Estimates, from a fitted model

# ML-estimated band gap [electron volts]; ML-estimated formation enthalpy per atom [eV/atom]; ML-estimated atomic volume [Å³]; ML-estimated thermal conductivity [W/(cm K)]
NbZnNO2 (Pm-3m) | 2.26, -1.8, 11.08, 0.0335
AgAl0.98Ga0.02Te2 | 2.19, -0.43, 29.5, 0.0115
ZnO0.88Te0.12 | 2.24, -1.6, 13.50, 0.066
Sn0.4Ba0.6S | 2.34, -1.6, 29.2, 0.0084
Cs2HInCl6 | 4.79, -1.7, 29.2, 0.0058
K2SnAs2 (Ibam) | 1.21, -0.49, 33.2, 0.0132
Pb0.4Ca0.3Sr0.3Mo0.9W0.1O4 | 3.49, -2.3, 14.20, 0.0174
Ba4Ge3PS9Br7 | 3.10, -1.4, 29.4, 0.0068
Ag4SeO | 0.69, -0.20, 17.65, 0.00473
Cd2Cu2Mg2S5 | 2.30, -0.9, 20.8, 0.0165
AgBi0.97Sb0.03SeO | 0.98, -0.67, 19.12, 0.0055
LaN5Ti3 | 1.10, -1.7, 11.69, 0.065
AgLi2AsS4 | 2.29, -0.66, 20.9, 0.0114
LiBi(WO4)2 | 3.34, -2.0, 12.86, 0.0164
Bi1.7Ga0.3Te3 | 0.22, -0.22, 32.9, 0.0087
Be1.85Zn0.15PN3 | 5.85, -1.2, 8.22, 0.230
Ga0.86Hg0.14Sb0.9Te0.1 | 0.56, -0.20, 28.9, 0.0266
HBr0.92F0.08O3 | 4.94, -0.24, 13.05, 0.0138
Sr3Ge2O5F4 | 5.54, -3.1, 14.26, 0.0200
BaHo2Se4 | 2.20, -2.2, 28.3, 0.0137
CeSi2.94Ti0.06N5 | 3.12, -1.5, 11.55, 0.094
CaRuO0.6S2.4 | 0.52, -1.3, 17.59, 0.0239
Na3Ag2F5 | 4.44, -2.2, 13.47, 0.0220
Na3Ga9As4S25 | 2.79, -0.73, 22.8, 0.0121